Machine-learning estimates (not first-principles results).

At the ML-RPBE level, the (221) surface of Cu6BaGeS8 [F-43m] shows a S adsorption energy (RPBE) of 0.32 eV.

According to ML-r²SCAN, the HfVN(001) surface [P4/nmm, #129] has a ΔE_N* (r2SCAN) of 1.02 eV.